# Surrogate-model predictions (not first-principles results)

Crystal  Symmetry  System  Method  Remark  Result
Ca3Si2P4  P2_1/c, No. 14  point defect Va_P, in the growth that favours it most  ML-r2SCAN+rVV10 with HSE06 band edges  further charges may be stable  defect formation energy E^f for a mid-gap Fermi level 1.05 eV
CaGa2O4  P21/c  Cr on Ga's site, in the growth that favours it most  ML-r2SCAN with HSE06 band edges  further charges may be stable  defect formation energy E^f for a mid-gap Fermi level 0.58 eV
Sr2Si  Pnma, No. 62  point defect P_Si, in the growth that favours it most  ML-r2SCAN with HSE06 band edges  further charges may be stable  defect formation energy E^f for a mid-gap Fermi level -0.08 eV
Na5Mg6Zn4Al5S20  P-3  interstitial Cu, in the growth that favours it most  ML-r2SCAN+rVV10 with HSE06 band edges  further charges may be stable  defect formation energy E^f for a mid-gap Fermi level 0.97 eV
C2H5N9O  R3  C vacancy, in the growth that favours it most  ML-r2SCAN with HSE06 band edges  further charges may be stable  defect formation energy E^f for a mid-gap Fermi level 2.04 eV
ordered In0.25Al0.75N  P-43m, No. 215  point defect Al_i, in the growth that favours it most  ML-r2SCAN with HSE06 band edges  further charges may be stable  defect formation energy E^f for a mid-gap Fermi level 5.33 eV
Sc2S3  C2/m, No. 12  point defect Al_Sc, in the growth that favours it most  ML-r2SCAN with HSE06 band edges  further charges may be stable  defect formation energy E^f for a mid-gap Fermi level 0.39 eV
VO5P  P4/n, No. 85  point defect F_O, in the growth that favours it most  ML-r2SCAN+rVV10 with HSE06 band edges  further charges may be stable  defect formation energy E^f for a mid-gap Fermi level -0.25 eV
CsSi3As3  Pbam  Cs vacancy, in the growth that favours it most  ML-r2SCAN+rVV10 with HSE06 band edges  further charges may be stable  defect formation energy E^f for a mid-gap Fermi level 0.47 eV
Sc6TeO12  R-3, No. 148  point defect Mg_i, in the growth that favours it most  ML-r2SCAN with HSE06 band edges  further charges may be stable  defect formation energy E^f for a mid-gap Fermi level 2.82 eV
ScZn2NaO4  R-3m, No. 166  point defect Zn_Sc, in the growth that favours it most  ML-r2SCAN with HSE06 band edges  further charges may be stable  defect formation energy E^f for a mid-gap Fermi level 0.11 eV
Cd5Be2O7  Cc  O on Cd's site, in the growth that favours it most  ML-r2SCAN with HSE06 band edges  further charges may be stable  defect formation energy E^f for a mid-gap Fermi level 3.31 eV
Bi2DyO4I  P4/mmm, No. 123  point defect Pb_Bi, in the growth that favours it most  ML-r2SCAN with HSE06 band edges  further charges may be stable  defect formation energy E^f for a mid-gap Fermi level 0.22 eV
SbSe2  C2/m, No. 12  point defect N_Se, in the growth that favours it most  ML-r2SCAN+rVV10 with HSE06 band edges  further charges may be stable  defect formation energy E^f for a mid-gap Fermi level 2.91 eV
CaCN2  R-3m  Lu on Ca's site, in the growth that favours it most  ML-r2SCAN with HSE06 band edges  further charges may be stable  defect formation energy E^f for a mid-gap Fermi level 0.45 eV
TbSF  P4/nmm  interstitial H, in the growth that favours it most  ML-r2SCAN with HSE06 band edges  further charges may be stable  defect formation energy E^f for a mid-gap Fermi level 1.37 eV
Ag2GeS3  Cmc2_1, No. 36  point defect Ga_Ge  an ML model of the study of a defect (r2SCAN, against HSE06's band edges)  further charges may be stable  E_f(defect) at EF = (EV + EC)/2 for the most favorable chemical potentials 0.33 eV
Ag2BaGeSe4  I222, No. 23  point defect Pt_Se, in the growth that favours it most  ML-r2SCAN+rVV10 with HSE06 band edges  further charges may be stable  defect formation energy E^f for a mid-gap Fermi level 1.78 eV
layered hexagonal MoMgN2  -  point defect C_N, in the growth that favours it most  ML-r2SCAN with HSE06 band edges  further charges may be stable  defect formation energy E^f for a mid-gap Fermi level 0.09 eV
SiTeO  P2_1/c, No. 14  point defect P_Si  an ML model of the study of a defect (r2SCAN+rVV10, against HSE06's band edges, with one trapped carrier's self-interaction removed)  further charges may be stable  E_f(defect) at EF = (EV + EC)/2 for the most favorable chemical potentials 1.35 eV
ZrO2  Pbca  N on O's site, in the growth that favours it most  ML-r2SCAN with HSE06 band edges  further charges may be stable  defect formation energy E^f for a mid-gap Fermi level 1.64 eV
CdGaPS  R3m  Te on P's site, in the growth that favours it most  ML-r2SCAN+rVV10 with HSE06 band edges  further charges may be stable  defect formation energy E^f for a mid-gap Fermi level 0.54 eV
ReTe2  P-1, No. 2  point defect Mn_i  an ML model of the study of a defect (r2SCAN+rVV10, against HSE06's band edges)  further charges may be stable  E_f(defect) at EF = (EV + EC)/2 for the most favorable chemical potentials 2.20 eV
Ba2Ge  Pnma, No. 62  point defect B_Ge, in the growth that favours it most  ML-r2SCAN with HSE06 band edges  further charges may be stable  defect formation energy E^f for a mid-gap Fermi level 2.25 eV